Estimates for ideal, clean interfaces

formula, functional, work of separation [J/m²]
R-3c NdAlO3(11-20) on R-3c LaAlO3(10-14), ML-estimated r²SCAN+rVV10, 3.51